ML estimates for materials that may not exist.

* NbIr(101) (P4/mmm) deposited on CaO2H2(0001) (P-3m1): ML-r2SCAN+rVV10 with HSE06 band edges (remark: this method failed a lab check) n-SBH 1.66 eV
* NbN/AlSb(110) stack: ML-r2SCAN interfacial energy 0.20 J/m^2
* LaInO3–AgNbO3 heterointerface grown on BiScO3(001): an ML model of a dielectric-dependent hybrid + SOC (remark: this method failed a lab check) valence band step from the second layer to the first layer -0.68 eV
* orthorhombic CaPaTaO6 (space group Pna21): ML-r2SCAN shear modulus G 72 GPa
* Ta2IrAl3 (space group P63/mmc), (10-10) surface: ML-r2SCAN work function Φ 4.02 eV
* amorphous Si43Ge16Se41: ML-r2SCAN+rVV10 (remark: a learned potential made the glass) formation energy relative to the pure elements -0.12 eV per atom
* Yb2OS2 (space group P21/c): ML-r2SCAN formation energy from the elements -2.56 eV per atom
* Pd3Cu in contact with a-ZrO2: ML-r2SCAN (remark: a learned potential made the glass) unrelaxed work of separation 1.30 J/m^2